{"formula": "rhombohedral GaGdN", "sg": "R-3", "xc": "ML-r2SCAN", "shear modulus [GPa]": 59}
{"formula": "Si23.4Sr11.7La2.6O62.3 glass", "xc": "an ML model of a learned potential", "density [g/cm³]": 3.35}
{"formula": "orthorhombic BaGa2Se10Sn2", "sg": "Immm", "xc": "ML-HSEsol", "estimated band gap [eV]": 1.44}
{"formula": "amorphous SiO2/HfO2 gate stack with 75% Dy–25% Na oxide dipole layer", "xc": "ML-r2SCAN", "remark": "a learned potential made the glass; this method failed a lab check; the HfO2 is largely crystalline", "threshold shift [V]": -0.805}
{"formula": "Zr5Co2Al4", "sg": "Pbam", "case": "(120) surface", "xc": "ML-r2SCAN", "surface energy [J/m2]": 1.95}
{"formula": "tetragonal Ba2NRhSb", "sg": "P4/mmm", "case": "(1 0 0) facet", "xc": "ML-r2SCAN", "surface energy [J/m2]": 0.61}
{"formula": "amorphous Si80C20 at 2.512 g/cm³", "xc": "ML-r2SCAN+rVV10", "remark": "a learned potential made the glass", "Young's modulus [GPa]": 151}
{"formula": "monoclinic AlB3C3", "sg": "P21/c", "xc": "ML-r2SCAN", "static permittivity": 11.3}
{"formula": "K2LiPuO6", "sg": "C2/m", "xc": "ML-r2SCAN", "hole mass [m_e]": 5.5}
{"formula": "MoSi2 (110)/1L GaS", "xc": "ML-r2SCAN+rVV10", "unrelaxed work of separation [J/m²]": 0.58}
{"formula": "hexagonal Bi7Co3Mg2Sn2Zr3", "sg": "P6/mmm", "xc": "ML-r2SCAN", "shear modulus [GPa]": 30.0}
{"formula": "tetragonal GeIr4Sb3Y2", "sg": "P-4m2", "xc": "ML-r2SCAN", "estimated band gap [eV]": 0.00}
{"formula": "bilayer La2AsBr2", "xc": "ML-r2SCAN+rVV10", "remark": "this method failed a lab check", "work of separation [J/m²]": 0.203}
{"formula": "C15H16Ga4", "sg": "P21", "xc": "ML-r2SCAN+rVV10", "hole mass [m_e]": 6.2}
{"formula": "GaAs0.1875Sb0.8125/GaSb on InP(110)", "xc": "ML-HSE06+SOC", "remark": "this method failed a lab check", "hole barrier from the first layer into the second [eV]": -0.17}
{"formula": "I4/mmm Nd2O2Te(103) on Fd-3m Si(110)", "xc": "ML-r2SCAN+rVV10", "remark": "this method failed a lab check", "work of separation [J/m²]": 1.27}